Machine-learning estimates, not calculations

compound & method & remark & W$_{sep}$ [J/m2] \\
\hline
film of rhombohedral YOF (0001) on scheelite-type CaZnF$_{4}$ (101) & ML-estimated r²SCAN+rVV10 & - & 0.7 \\
Pm-3m ThTe(110) on P-6m2 LiPd(10-10) & ML-estimated r²SCAN+rVV10 & - & 2.6 \\
film of fcc Ag (111) on hexagonal Pm (0001) & ML-estimated r²SCAN+rVV10 & - & 2.3 \\
P41212 Ti5Si4(101) on Pm-3m FeNi3(100) & ML-estimated r²SCAN+rVV10 & - & 4.5 \\
R-3m PdCoO2(0001) on Pm-3m TbZn(110) & ML-estimated r²SCAN+rVV10 & - & 5.1 \\
P63/mmc Co(0001) on P4/nmm AcOCl(001) & ML-estimated r²SCAN+rVV10 & this method failed a lab check: work of separation & 0.6 \\
film of cubic CoSi (110) on L12 NbIr$_{3}$ (110) & ML-estimated r²SCAN+rVV10 & - & 4.7 \\
Pm-3m NbRh3(100) on I4/mmm In(110) & ML-estimated r²SCAN+rVV10 & - & 3.2 \\
film of orthorhombic InS (010) on tetragonal AlInAs$_{2}$ (100) [zincblende (110)] & ML-estimated r²SCAN+rVV10 & - & 1.3 \\
film of cubic Mo$_{3}$Ga (110) on hexagonal Ti$_{3}$Se$_{4}$ (10-10) & ML-estimated r²SCAN+rVV10 & - & 2.7 \\
film of hexagonal LaZn$_{5}$ (11-21) on hexagonal SrPd$_{5}$ (11-21) & ML-estimated r²SCAN+rVV10 & - & 3.8 \\
P63/mmc Mg(10-11) on P-6m2 TaN(10-11) & ML-estimated r²SCAN+rVV10 & - & 2.4 \\
Ti (0001) bonded to Mo-terminated Mo$_{2}$B (001) (CuAl2 type) & ML-estimated r²SCAN+rVV10 & this method has passed no lab check, and failed one on pairs that react & 5.2 \\
film of cubic HfW$_{2}$ (110) on cubic LaZn (110) & ML-estimated r²SCAN+rVV10 & - & 3.5 \\
film of cubic CoSi$_{2}$ (110) on trigonal SnSe$_{2}$ (0001) & ML-estimated r²SCAN+rVV10 & this method failed a lab check: work of separation & 1.2 \\
film of WC-type ZrTe (10-11) on orthorhombic MoO$_{3}$ (100) & ML-estimated r²SCAN+rVV10 & this method failed a lab check: work of separation & 2.7 \\
film of cubic Pd$_{3}$Sn (111) on tetragonal Ta$_{2}$Ni (110) & ML-estimated r²SCAN+rVV10 & - & 4.3 \\
Ca(111) on Zr-ended ZrB2(0001) (aluminium diboride structure) & ML-estimated r²SCAN+rVV10 & this method has passed no lab check, and failed one on pairs that react & 2.2 \\
film of hexagonal ScB$_{2}$ (10-11) on orthorhombic ZnSiN$_{2}$ (100) & ML-estimated r²SCAN+rVV10 & this method failed a lab check: work of separation & 2.3 \\
film of hexagonal Pt$_{2}$Si$_{3}$ (0001) on trigonal Mg$_{4}$Ta$_{2}$O$_{9}$ (0001) & ML-estimated r²SCAN+rVV10 & this method failed a lab check: work of separation & 1 \\
film of hexagonal WB$_{2}$ (0001) on cubic Na$_{2}$S (111) & ML-estimated r²SCAN+rVV10 & this method failed a lab check: work of separation & 1.1 \\
film of orthorhombic Ca$_{2}$SnO$_{4}$ (101) on cubic Ag$_{2}$O (110) & ML-estimated r²SCAN+rVV10 & - & 1.5 \\
film of cubic NaBr (100) on tetragonal ZnGa$_{2}$Te$_{4}$ (100) & ML-estimated r²SCAN+rVV10 & - & 0.1 \\
film of C15 HfMo$_{2}$ (110) on rhombohedral Ga$_{2}$O$_{3}$ (01-12) & ML-estimated r²SCAN+rVV10 & this method failed a lab check: work of separation & 3.2 \\
film of trigonal TiS$_{2}$ (0001) on cubic CdS (100) & ML-estimated r²SCAN+rVV10 & - & 0.3 \\
film of L12 ScRh$_{3}$ (100) on cubic RbCl (110) & ML-estimated r²SCAN+rVV10 & this method failed a lab check: work of separation & 0.6 \\
film of hexagonal BN (0001) on hexagonal Li$_{3}$As (10-10) & ML-estimated r²SCAN+rVV10 & - & 0.3 \\
film of rhombohedral B$_{6}$P (01-12) on orthorhombic CuSbS$_{2}$ (001) & ML-estimated r²SCAN+rVV10 & - & 1.9 \\
film of cubic SrHg (110) on orthorhombic CaBr$_{2}$ (010) & ML-estimated r²SCAN+rVV10 & this method failed a lab check: work of separation & 0.4 \\
film of monoclinic Ta$_{6}$S (001) on tetragonal ZrO$_{2}$ (100) & ML-estimated r²SCAN+rVV10 & this method failed a lab check: work of separation & 2.6 \\
P6322 Ni3N(11-21) on I4/mmm WSi2(001) & ML-estimated r²SCAN+rVV10 & - & 4 \\
Pmmn Ag3Sn(001) on Pnnm RuSb2(010) & ML-estimated r²SCAN+rVV10 & this method failed a lab check: work of separation & 1.4 \\